Surrogate-model predictions

formula & theory & remark & separation work [J m⁻²] \\
\hline
Fm-3m NbN(100) on P63/mmc Nb4AlC3(0001) & ML-estimated r2SCAN+rVV10 & - & 3.05 \\
RhTe(10-10) on Zr(0001) & ML-estimated r2SCAN+rVV10 & - & 3.26 \\
Fd-3m LaRh2(111) on P-3m1 CaI2(0001) & ML-estimated r2SCAN+rVV10 & this method failed a lab check: work of separation & 0.52 \\
Hf$_5$Ge$_3$(10-10) on Cs(110) & ML-estimated r2SCAN+rVV10 & - & 0.87 \\